ML-r2SCAN+rVV10 with HSE06 band edges predicts that cubic palladium diarsenide (100) on rhombohedral NaTlO2 (10-11) (remark: this method failed a lab check) has an n-type SBH of -0.3 eV.

ML-r2SCAN+rVV10 with HSE06 band edges gives orthorhombic molybdenum diphosphide (010) on tetragonal silver pertechnetate (001) (remark: this method failed a lab check) an n-type SBH of 0.2 eV.

ML-r2SCAN+rVV10 with HSE06 band edges predicts that P63/mmc Tc(10-11) on I-4 ZnGa2Te4(100) (remark: this method failed a lab check) has an n-type SBH of 1.1 eV.

ML-r2SCAN+rVV10 with HSE06 band edges predicts that orthorhombic dinickel silicide (100) on monoclinic tantalum oxynitride (111) (remark: this method failed a lab check) has an n-type SBH of 0.4 eV.

ML-r2SCAN+rVV10 with HSE06 band edges gives hexagonal AuSn (10-10) on cubic zinc selenide (100) (remark: this method failed a lab check) an n-type SBH of 1.1 eV.

ML-r2SCAN+rVV10 with HSE06 band edges predicts that hexagonal molybdenum phosphide (10-10) on cubic dysprosium oxide (110) (remark: this method failed a lab check; 4f levels left out) has an n-type SBH of 2.0 eV.

ML-r2SCAN+rVV10 with HSE06 band edges gives tetragonal tungsten disilicide (001) on tetragonal copper tungsten sulfide (001) (remark: this method failed a lab check) an n-type SBH of 0.7 eV.

ML-r2SCAN+rVV10 with HSE06 band edges predicts that P4/mmm FePt(100) on Ibam Ba2ZnAs2(010) (remark: this method failed a lab check) has an n-type SBH of 0.3 eV.

ML-r2SCAN+rVV10 with HSE06 band edges predicts that orthorhombic Ru2Si (010) on rhombohedral calcium cyanamide (01-12) (remark: this method failed a lab check) has an n-type SBH of 2.5 eV.

ML-r2SCAN+rVV10 with HSE06 band edges gives P-6m2 MoP(10-10) on Pn-3m SiC2N4(100) (remark: this method failed a lab check) an n-type SBH of 3.4 eV.

ML-r2SCAN+rVV10 with HSE06 band edges gives cubic chromium (110) on trigonal calcium magnesium nitride (0001) (remark: this method failed a lab check) an n-type SBH of 2.2 eV.

ML-r2SCAN+rVV10 with HSE06 band edges gives hexagonal rhenium (10-11) on tetragonal AlInAs2 (112) [zincblende (110)], fit 3 (remark: this method failed a lab check) an n-type SBH of 0.4 eV.

ML-r2SCAN+rVV10 with HSE06 band edges predicts that cubic palladium (110) on cubic beryllium selenide (100) (remark: this method failed a lab check) has an n-type SBH of 2.2 eV.

ML-r2SCAN+rVV10 with HSE06 band edges predicts that hexagonal Ta4AlC3 (0001) on tetragonal copper gallium telluride (110) (remark: this method failed a lab check) has an n-type SBH of 0.4 eV.

ML-r2SCAN+rVV10 with HSE06 band edges gives hexagonal titanium (0001) on trigonal magnesium antimonide (0001) (remark: this method failed a lab check) an n-type SBH of -0.3 eV.

ML-r2SCAN+rVV10 with HSE06 band edges gives hexagonal tantalum diboride (10-12) on monoclinic Al2Ge2O7 (110) (remark: this method failed a lab check) an n-type SBH of 1.3 eV.